N₆₃Si₃₇ glass (2.815 g/cm3) / ML-DFT-r2SCAN (remark: a learned potential made the glass) / static dielectric constant 7.9
Sb(01-12)–ML Bi₂Se₃ interface / ML-r2SCAN+rVV10 / unrelaxed interfacial cleavage energy 0.34 J m⁻²
CoS₃Ge₂ [P-31m] / ML-DFT-r2SCAN / predicted electronic band gap 0.00 eV
junction between NaTaO₃ and BiAl₀.₇₅Ga₀.₂₅O₃, pseudomorphic on LaAl₀.₇₅Sc₀.₂₅O₃(001) / an ML model of a dielectric-dependent hybrid + spin-orbit coupling (remark: this method failed a lab check) / conduction band step from NaTaO₃ to BiAl₀.₇₅Ga₀.₂₅O₃ -0.28 eV
Sr₅Ca₂Mg₅Ge₂Rh₂ [I-4m2] / ML-DFT-r2SCAN / formation energy per atom -0.34 eV per atom
Ba₂Ta₂Ga₁₉Cu₁₃ [P4mm] / ML-DFT-r2SCAN / compression modulus 91 GPa
HfN(100)–ML Bi₂Te₃ interface / ML-r2SCAN+rVV10 with HSE06 band edges (remark: this method failed a lab check) / Schottky barrier height for electrons -0.89 eV
La₂Zn₃Al₅ [P4mm] / ML-DFT-r2SCAN / predicted electronic band gap 0.00 eV
Cu₂ZnGeSe₂O₂ [Pmn2₁] / ML-r2SCANh / predicted electronic band gap 1.04 eV
Pr₂Ir₉N₆ [P6/mmm] / ML-DFT-r2SCAN / intrinsic resistivity at 300 K 39.6 μΩ-cm
InCa in contact with a-ZrO₂ / ML-DFT-r2SCAN (remark: a learned potential made the glass; this method failed a lab check) / metal gate effective work function 3.54 eV
amorphous Ti53Al37Hf10 oxide / ML-DFT-r2SCAN (remark: a learned potential made the glass) / static dielectric constant 19.4
Pb₇Bi₄Te₁₃ [P-1], temperature: 300 / ML-r2SCAN+rVV10 / isotropic average of the lattice thermal conductivity tensor at room temperature without isotopic disorder (phonon Boltzmann equation, r2SCAN meta-GGA) 0.61 W m-1 K-1
amorphous B55Si35Zr10 oxide / ML-r2SCAN+rVV10 (remark: a learned potential made the glass) / mass density (ρ) 2.33 g cm⁻³
Bi(0001) on MgAl2O4(001) (spinel structure) / ML-r2SCAN+rVV10 (remark: this method failed a lab check) / interfacial cleavage energy 0.31 J m⁻²
Y₃Cu₄ [Immm] / ML-MS2 / compression modulus 76 GPa
monolayer MoS2 on RuAl(110) / ML-r2SCAN+rVV10 / unrelaxed interfacial cleavage energy 1.64 J m⁻²
Ti₃AlC₂ in contact with β-Ga₂O₃(001) / ML-r2SCAN with HSE06 band edges (remark: this method failed a lab check) / Schottky barrier height for electrons -0.14 eV
Er₆Fe₂CoSi₃Ir₉ [P31m] / ML-DFT-r2SCAN / unscreened plasma frequency 2.04 eV
Fm-3m Co₂MnSn(110) on top of P2₁/c SrNb₂O₆(010) / ML-r2SCAN+rVV10 (remark: this method failed a lab check) / work of separation (WoS) 1.06 J m⁻²
Mg3ZrTa2Pd3Au3 [F-43m] / ML-DFT-r2SCAN / predicted electronic band gap 0.00 eV
C₄₅Si₅₅ glass (2.644 g/cm3) / ML-r2SCAN+rVV10 (remark: a learned potential made the glass) / E 234 GPa
Ag₃₉Se₆₁ glass (at.%) / ML-r2SCAN+rVV10 (remark: a learned potential made the glass) / per-atom formation energy 0.00 eV per atom
AuIn₃Te₅ [R3], Au/Te site exchange, charge: 0 / ML-r2SCAN+rVV10 / antisite pair formation energy (nearby sites) 1.53 eV
Au(100)–ML HfS₂ interface / ML-r2SCAN+rVV10 / unrelaxed interfacial cleavage energy 0.63 J m⁻²
junction between β-Al₁.₅Ga₀.₅O₃ and β-Al₁.₂₅In₀.₅Ga₀.₂₅O₃, pseudomorphic on β-Ga₂O₃(010) / an ML model of a dielectric-dependent hybrid + spin-orbit coupling (remark: this method failed a lab check) / conduction band step from β-Al₁.₅Ga₀.₅O₃ to β-Al₁.₂₅In₀.₅Ga₀.₂₅O₃ -1.08 eV
MnGe2 [Fm-3m] / ML-DFT-r2SCAN / intrinsic resistivity at 300 K 39.3 μΩ-cm
junction between ZnO and Al₀.₅₆₂₅Ga₀.₄₃₇₅N, pseudomorphic on AlN(0001) / ML-HSE06 + spin-orbit coupling (remark: this method failed a lab check) / conduction band step from ZnO to Al₀.₅₆₂₅Ga₀.₄₃₇₅N 1.14 eV
Sr₃VB₃S₁₀ [Cc] / ML-DFT-r2SCAN / static dielectric constant 12.0
Mg₈ScCr₈Rh₇O₃₂ [R32] / ML-DFT-HSE06 / predicted electronic band gap 3.40 eV
Mn₄Al₂₁Co₂₁B₆P₆ [I4/mmm] / ML-DFT-r2SCAN / average linear thermal expansivity at room temperature 9.3 10⁻⁶/K
Na7TaO6 [R3], Na and Ta on each other's sites, charge: 0 / ML-DFT-r2SCAN / antisite pair formation energy (nearby sites) 2.50 eV